Surrogate-model predictions

With surrogate r2SCAN+rVV10, we obtain for tetragonal PdHg(101) grown on cubic BaNbO3(100) an ideal work of separation (W_sep) of 1.43 J/m2.
With surrogate r2SCAN+rVV10, we obtain for Pm-3m CoAl(100) on I41/a BaWO4(001) (remark: this method failed a lab check: work of separation) an ideal work of separation (W_sep) of 1.62 J/m2.
Calculations on cubic Pt(111) grown on orthorhombic Pt3Ge2(001) with surrogate r2SCAN+rVV10 yield an ideal work of separation (W_sep) of 2.83 J/m2.
With surrogate r2SCAN+rVV10, we obtain for cubic Al(111) grown on orthorhombic PbBr2(100) (remark: this method failed a lab check: work of separation) an ideal work of separation (W_sep) of 0.31 J/m2.
Calculations on cubic Mo3Si(110) grown on monoclinic Ta2Se3(10-1) with surrogate r2SCAN+rVV10 yield an ideal work of separation (W_sep) of 2.13 J/m2.
With surrogate r2SCAN+rVV10, we obtain for cubic LaSn3(100) grown on cubic HoN(100) (remark: this method failed a lab check: work of separation) an ideal work of separation (W_sep) of 1.48 J/m2.
With surrogate r2SCAN+rVV10, we obtain for Al(111) on top of La2SiO5(−101) (remark: this method failed a lab check: a work of adhesion's change between two substrates) a separation work of 1.04 J/m2.
With surrogate r2SCAN+rVV10, we obtain for tetragonal Ta2Se(001) grown on hexagonal Be(0001) an ideal work of separation (W_sep) of 0.54 J/m2.
With surrogate r2SCAN+rVV10, we obtain for tetragonal Mo5Si3(110) grown on tetragonal MgSb2O6(001) (remark: this method failed a lab check: work of separation) an ideal work of separation (W_sep) of 3.5 J/m2.
With surrogate r2SCAN+rVV10, we obtain for cubic ScPt3(100) grown on cubic Sr3SnO(100) an ideal work of separation (W_sep) of 2.47 J/m2.
With surrogate r2SCAN+rVV10, we obtain for cubic Yb(111) grown on tetragonal Nb4O5(201) an ideal work of separation (W_sep) of 1.74 J/m2.
Calculations on tetragonal La2BiO2(101) grown on cubic NbC(100) with surrogate r2SCAN+rVV10 yield an ideal work of separation (W_sep) of 1.11 J/m2.
Calculations on TaN(10-10) (P-62m) grown on tetragonal AgAlSe2(103) with surrogate r2SCAN+rVV10 (remark: this method failed a lab check: work of separation) yield an ideal work of separation (W_sep) of 2.2 J/m2.
With surrogate r2SCAN+rVV10, we obtain for cubic Ir(100) grown on tetragonal CuMnAs(001) an ideal work of separation (W_sep) of 5.36 J/m2.
Calculations on cubic Al(111) grown on orthorhombic RbO(011) with surrogate r2SCAN+rVV10 (remark: this method failed a lab check: work of separation) yield an ideal work of separation (W_sep) of 0.38 J/m2.
Calculations on orthorhombic Cu3Sn(100) grown on cubic CeO2(110) with surrogate r2SCAN+rVV10 (remark: this method failed a lab check: work of separation) yield an ideal work of separation (W_sep) of 0.96 J/m2.
With surrogate r2SCAN+rVV10, we obtain for orthorhombic Ti2Se(010) grown on cubic NbFeSb(110) (remark: this method failed a lab check: work of separation) an ideal work of separation (W_sep) of 2.59 J/m2.
Calculations on Pb(111) on Y2SiO5(001) (X2 oxyorthosilicate structure) with surrogate r2SCAN+rVV10 (remark: this method failed a lab check: a work of adhesion's change between two substrates) yield a separation work of 0.6 J/m2.
With surrogate r2SCAN+rVV10, we obtain for P4mm BaTiO3(100) on R-3m Sr2NI(11-20) an ideal work of separation (W_sep) of 1.5 J/m2.
With surrogate r2SCAN+rVV10, we obtain for cubic Ba3SnO(111) grown on cubic LiGa(111) an ideal work of separation (W_sep) of 1.11 J/m2.
Calculations on R-3m As(0001) on P21/m TaS3(10-1) with surrogate r2SCAN+rVV10 yield an ideal work of separation (W_sep) of 0.25 J/m2.
With surrogate r2SCAN+rVV10, we obtain for tetragonal TiSb2(110) grown on cubic V3Si(111) an ideal work of separation (W_sep) of 3.09 J/m2.
Calculations on hexagonal Ti2AlN(0001) grown on tetragonal Pt2Si(101) with surrogate r2SCAN+rVV10 yield an ideal work of separation (W_sep) of 4.39 J/m2.
Calculations on tetragonal FePt(101) grown on cubic InP(111)B with surrogate r2SCAN+rVV10 (remark: this method failed a lab check: work of separation) yield an ideal work of separation (W_sep) of 2.54 J/m2.